Machine-learning estimates, not calculations

ML-r2SCAN+rVV10 gives Fm-3m NbN(100) on Fmmm Cs2P3(111) (remark: this method failed a lab check: work of separation) a W_sep of 0.67 J m⁻².

ML-r2SCAN+rVV10 gives Fm-3m Rh(111) on Pnma LaFeO3(110) (remark: this method failed a lab check: work of separation) a W_sep of 1.41 J m⁻².